# Properties predicted by machine learning for materials that may not exist (not first-principles results)

formula  space group  functional  shear modulus [GPa]
Mg4GeO8  C2/m  ML-r²SCAN  64